A fitted model's guesses for known or invented materials (not first-principles results).

At the ML-r2SCAN+rVV10 level, Li8In7Ge16PtCl48 (R3) shows an E_f of -1.19 eV atom⁻¹.
At the ML-r2SCANh level, BiMgSiF₉ (R3c) shows an E_f of -3.28 eV atom⁻¹.
At the ML-r2SCAN level, V3Co4Zn (P4/mmm) shows an E_f of -0.13 eV atom⁻¹.
According to ML-r2SCAN+rVV10, ordered Cs₂Hf₀.₅Zr₀.₅Cl₃F₃ (F4̄3m) has an E_f of -3.08 eV atom⁻¹.
At the ML-r2SCAN level, Ti₂Ni₉Si (R3̄m) shows an E_f of -0.41 eV atom⁻¹.
According to ML-r2SCAN, Li₃VZnW₆O₁₆ (P4̄2₁m) has an E_f of -2.16 eV atom⁻¹.
At the ML-r2SCAN level, Ta6O7 (Fm-3m) shows an E_f of -2.25 eV atom⁻¹.
At the ML-r2SCAN level, HfRh₃Re (Pm3̄m) shows an E_f of -0.47 eV atom⁻¹.